Machine-learned estimates follow: all values approximate what the named method would give, and none is a calculation or measurement. Some random noise has been added.

What does surrogate r2SCAN give for the minimum segregation energy (interface minus semiconductor interior, at the most favourable site) of Zn occupying one Si site at the boundary between Si(110) and a film of Ga (remark: an idealized interface)? -1.0 eV.
[surrogate r2SCAN] The best-site segregation energy for interstitial Ni at the interface between ErS and Si(111) (remark: an idealized interface) is -1.1 eV.
Modelling S occupying one Si site sitting between the Mo3P film and the Si(111) surface (remark: an idealized interface) with surrogate r2SCAN, one finds that the interface segregation energy is -2.2 eV.
If surrogate r2SCAN is used for the S-on-Ge substitution placed at the Hf2Si-on-Ge(001) interface (remark: an idealized interface), the resulting best-site segregation energy (interface minus semiconductor interior) is -3.7 eV.
In the case of Te substituting for O with Cd at a site normally held by Ga as its nearest neighbour in InGaZnO4 (P2/m), the pair binding energy (energy of the isolated neutral defects minus that of the neutral pair) from surrogate HSE06 is 1.1 eV.
[surrogate HSE06] The association energy (energy released on pairing, with all species neutral) for a pair of adjacent defects in germanium comprising a single N interstitial and the Bi_Ge substitutional defect is 0.69 eV.
If surrogate r2SCAN is used for the Mo(110)/Pd-ended PdCoO2(0001) (delafossite structure) interface after the addition of 13.1 atoms/nm² of Cl (remark: not checked against measurements), the resulting relaxed separation work (lower of the values for leaving the impurity on the film or on the substrate) is 1.8 J/m2.
The surrogate HSE06 functional places the pair binding energy (neutral charge states, negative if unbound) for Cd occupying one Ge site and an interstitial Mn atom in adjacent positions in the SiGe (F-43m) lattice at 1.8 eV.
